Calculated results with some random noise added

{"compound": "gallium(III) arsenide", "system": "(B_Ga + Va_Ga) complex", "method": "approximate HSE", "remark": "B_Ga–v_Ga can rearrange into a lower defect; v_Ga can rearrange into a lower defect", "binding energy of the complex (energy cost of separating the pair) for (B_Ga–Va_Ga) (q = 0) formed from B_Ga (q = 0) + Va_Ga (q = 0) [eV]": 0.23}
{"compound": "gallium(III) nitride", "system": "(Ca_Ga + P_N) complex", "method": "approximate HSE", "remark": "Ca_Ga–P_N can rearrange into a lower defect", "binding energy of the complex (energy cost of separating the pair) for neutral pair from neutral constituents [eV]": -0.06}
{"compound": "germanium", "system": "(In_Ge + N_Ge) complex", "method": "approximate HSE", "binding energy of the complex (energy cost of separating the pair) for (In_Ge–N_Ge) (q = 0) formed from In_Ge (q = -1) + N_Ge (q = +1) [eV]": 1.13}
{"compound": "IGZO", "space_group": "P2/m", "system": "(Al_Ga + Va_Ga) complex, alloy with ordered site occupancy", "method": "approximate HSE", "remark": "the host may rearrange around Al_Ga–v_Ga(0); Al_Ga–v_Ga can rearrange into a lower defect; the host may rearrange around v_Ga(0); v_Ga can rearrange into a lower defect", "binding energy of the complex (energy cost of separating the pair) for neutral pair from neutral constituents [eV]": -0.07}
{"compound": "sapphire (aluminium oxide)", "system": "(Ga_Al + Mg_Al) complex", "method": "approximate HSE", "binding energy of the complex (energy cost of separating the pair) for (Ga_Al–Mg_Al) (q = +2) formed from Ga_Al (q = +1) + Mg_Al (q = +1) [eV]": 0.06}
{"compound": "monoclinic hafnium dioxide", "system": "(S_O + N_i) complex", "method": "approximate HSE", "remark": "S_O–N_i(-1) can rearrange into a lower defect; S_O–N_i can rearrange into a lower defect; N_i can rearrange into a lower defect; a level of S_O–N_i may be missing", "binding energy of the complex (energy cost of separating the pair) for (S_O–N_i) (q = -1) formed from S_O (q = 0) + N_i (q = -1) [eV]": 0.51}
{"compound": "ordered Hf0.5Zr0.5O2", "space_group": "Pc", "system": "(La_Hf + La_Zr) complex, alloy with ordered site occupancy", "method": "approximate HSE", "binding energy of the complex (energy cost of separating the pair) for (La_Hf–La_Zr) (q = 0) formed from La_Hf (q = 0) + La_Zr (q = 0) [eV]": 0.91}
{"compound": "monoclinic ZrO2", "space_group": "P21/c", "system": "F on O's site next to Si on Zr's site", "method": "approximate HSE", "binding energy of the complex (energy cost of separating the pair) for Fermi level at the host's own trapped hole's level [eV]": -0.27}
{"compound": "wurtzite ZnO", "space_group": "P63mc", "system": "Mg on Zn's site next to interstitial Zn", "method": "approximate HSE", "remark": "Mg_Zn–Zn_i(+2) has rearranged away from the named sites", "binding energy of the complex (energy cost of separating the pair) for (Mg_Zn–Zn_i) (q = +2) formed from Mg_Zn (q = 0) + Zn_i (q = +2) [eV]": 0.2}
{"compound": "ZrSiO4", "space_group": "I41/amd", "system": "vacancy of O next to a vacancy of O", "method": "approximate HSE", "binding energy of the complex (energy cost of separating the pair) for (Va_O–Va_O) (q = -2) formed from Va_O (q = -1) + Va_O (q = -1) [eV]": 0.61}
{"compound": "2H-molybdenum(IV) sulfide", "system": "(Nb_Mo + Se_S) complex", "method": "approximate HSE", "binding energy of the complex (energy cost of separating the pair) for (Nb_Mo–Se_S) (q = -1) formed from Nb_Mo (q = -1) + Se_S (q = 0) [eV]": 0.19}
{"compound": "silicon", "system": "(B_Si + Ge_Si) complex", "method": "approximate HSE", "binding energy of the complex (energy cost of separating the pair) for (B_Si–Ge_Si) (q = -1) formed from B_Si (q = -1) + Ge_Si (q = 0) [eV]": 0.04}
{"compound": "aluminum nitride", "system": "(Ga_Al + Si_Al) complex", "method": "approximate HSE", "binding energy of the complex (energy cost of separating the pair) for (Ga_Al–Si_Al) (q = +1) formed from Ga_Al (q = 0) + Si_Al (q = +1) [eV]": 0.15}
{"compound": "CaF2", "space_group": "Fm-3m", "system": "La on Ca's site next to La on Ca's site", "method": "approximate HSE", "binding energy of the complex (energy cost of separating the pair) for (La_Ca–La_Ca) (q = 0) formed from La_Ca (q = 0) + La_Ca (q = 0) [eV]": 0.72}
{"compound": "argutite (germanium oxide)", "system": "(N_O + N_O) complex", "method": "approximate HSE", "binding energy of the complex (energy cost of separating the pair) for n-type limit, EF = Ec [eV]": -0.54}
{"compound": "3C-silicon carbide", "system": "(N_C + Va_C) complex", "method": "approximate HSE", "binding energy of the complex (energy cost of separating the pair) for (N_C–Va_C) (q = +3) formed from N_C (q = +1) + Va_C (q = +2) [eV]": -1.09}